Rough figures, taken from calculations and perturbed at random

When a Sc substitutional on Hf paired with a Ta substitutional on Hf in ferroelectric orthorhombic hafnium(IV) oxide is calculated with approximate HSE (remark: some electrons of Sc_Hf–Ta_Hf(-4) may be the host's own), the trap level E_t − E_v (2-/4-) is 5.43 eV.